Neural-network predictions for possibly hypothetical materials (not first-principles results).

Formula & Symmetry & System & Theory & Defect formation energy [eV] \\
\hline
triclinic ordered La$_2$Se$_{0.75}$S$_{2.25}$ & P$\bar{1}$, no. 2 & neutral La vacancy, lanthanum chemical potential at its upper limit & ML-r2SCAN+rVV10 & 8.31 \\
BaMn3O4 & Pmmm & neutral Ba vacancy, Ba-rich & ML-r2SCAN+U & 4.20 \\